{"formula": "Ce4Si3", "sg": "I-43d", "case": "neutral missing Si atom (V_Si), Si-rich", "xc": "ML-r2SCAN meta-GGA", "formation energy [eV]": 2.39}